Estimated by a model fitted to DFT

3C-silicon carbide, vacancy-assisted diffusion of substitutional vanadium on silicon sites, q=-1 by ML-HSE => migration barrier 4.81 eV
baddeleyite-type hafnium oxide, indium on the hafnium site adjacent to chromium at an interstitial site by ML-predicted HSE => binding energy (positive if they attract) (In_Hf(-1) + Cr_i(0) → In_Hf–Cr_i(-1)) 0.26 eV
θ-alumina, strontium on the aluminum site adjacent to an aluminum vacancy defect by surrogate HSE (remark: shallow levels aren't counted) => transition level above valence band (-1/-2) 1.96 eV
monoclinic ZrO2 (space group P21/c), N on O's site next to a vacancy of Zr by ML-estimated HSE (remark: shallow levels aren't counted) => transition level above valence band (-2/-3) 2.9 eV